# Approximate values from a learned model for known or invented materials (not simulated directly)

P6/mmm ZrB2(10-11) on P213 FeSi(100)
functional: ML-r2SCAN+rVV10 with HSE06 band edges
remark: this method failed a lab check
n-type Schottky barrier: 0.83 eV

MgF$_{2}$(101) with a TaSb$_{2}$(001) overlayer
functional: ML-r2SCAN+rVV10 with HSE06 band edges
remark: this method failed a lab check
n-type Schottky barrier: 2.58 eV

Ag$_{3}$AsS$_{3}$(11-20) with a NiAl(110) overlayer
functional: ML-r2SCAN+rVV10 with HSE06 band edges
remark: this method failed a lab check
n-type Schottky barrier: 1.13 eV

P63/mmc AuSn(10-11) on P63mc InN(11-20), fit 2
functional: ML-r2SCAN+rVV10 with HSE06 band edges
remark: this method failed a lab check
n-type Schottky barrier: -0.72 eV

CaGe$_{2}$O$_{5}$(100) with a CuAu(001) overlayer
functional: ML-r2SCAN+rVV10 with HSE06 band edges
remark: this method failed a lab check
n-type Schottky barrier: 0.94 eV

Fm-3m YSe(100) on Pnnm In4Te3(010)
functional: ML-r2SCAN+rVV10 with HSE06 band edges
remark: this method failed a lab check
n-type Schottky barrier: -0.01 eV

BeO(10-10) with an Ag(100) overlayer, coincidence cell 3
functional: ML-r2SCAN+rVV10 with HSE06 band edges
remark: this method failed a lab check
n-type Schottky barrier: 4.94 eV

Cu$_{2}$ZnGeTe$_{4}$(001) with a NiB(010) overlayer
functional: ML-r2SCAN+rVV10 with HSE06 band edges
remark: this method failed a lab check
n-type Schottky barrier: 0.15 eV